Surrogate-model predictions

{"formula": "Pm-3m NbO(100) on Pm-3m CsPbBr3(100)", "xc": "surrogate r2SCAN+rVV10", "remark": "this method failed a lab check: work of separation", "work of separation [J/m²]": 1.06}
{"formula": "Rh(111) on V2C(110) (ζ-Fe2N structure)", "xc": "surrogate r2SCAN+rVV10", "remark": "this method has passed no lab check, and failed one on pairs that react", "work of separation [J/m²]": 5.27}
{"formula": "yttrium monosilicide (010)/ruthenium monosilicide (110) stack", "xc": "surrogate r2SCAN+rVV10", "remark": "this method failed a lab check: work of separation", "work of separation [J/m²]": 2.77}
{"formula": "TiIr₃ (110)/magnesium pyrovanadate (001) stack", "xc": "surrogate r2SCAN+rVV10", "remark": "this method failed a lab check: work of separation", "work of separation [J/m²]": 1.63}
{"formula": "silver (001) on a rock salt-structured vanadium carbide (110) substrate", "xc": "surrogate r2SCAN+rVV10", "remark": "this method has passed no lab check, and failed one on pairs that react", "work of separation [J/m²]": 2.47}
{"formula": "ScPt (111)/iridium (110) stack", "xc": "surrogate r2SCAN+rVV10", "work of separation [J/m²]": 4.85}
{"formula": "tantalum monoboride (010)/NbRu (110) stack", "xc": "surrogate r2SCAN+rVV10", "work of separation [J/m²]": 5.74}
{"formula": "Fm-3m ZrB12(100) on Pm-3m YbIn(110)", "xc": "surrogate r2SCAN+rVV10", "work of separation [J/m²]": 2.72}
{"formula": "niobium pentoxide (100)/lithium cyanamide (101) stack", "xc": "surrogate r2SCAN+rVV10", "work of separation [J/m²]": 0.78}
{"formula": "Pbam Y4C5(100) on I41/amd CaCrO4(110)", "xc": "surrogate r2SCAN+rVV10", "remark": "this method failed a lab check: work of separation", "work of separation [J/m²]": 2.2}
{"formula": "Hf₅Ge₃ (101̄0)/indium (101) stack", "xc": "surrogate r2SCAN+rVV10", "work of separation [J/m²]": 2.53}
{"formula": "cadmium metaarsenate (101̄0)/zinc fluoride (100) stack", "xc": "surrogate r2SCAN+rVV10", "work of separation [J/m²]": 0.23}
{"formula": "Cmcm YGe3(010) on P4/nmm TaMoN(001)", "xc": "surrogate r2SCAN+rVV10", "work of separation [J/m²]": 1.82}
{"formula": "calcium (110)/sodium oxide (110) stack", "xc": "surrogate r2SCAN+rVV10", "remark": "this method failed a lab check: work of separation", "work of separation [J/m²]": 1.51}
{"formula": "ZrIr₃ (110)/KHoS₂ (101̄4) stack", "xc": "surrogate r2SCAN+rVV10", "remark": "this method failed a lab check: work of separation", "work of separation [J/m²]": 1.97}
{"formula": "Ni₃Ge (111)/gallium selenide (0001) (P6₃/mmc) stack", "xc": "surrogate r2SCAN+rVV10", "remark": "this method failed a lab check: work of separation", "work of separation [J/m²]": 0.62}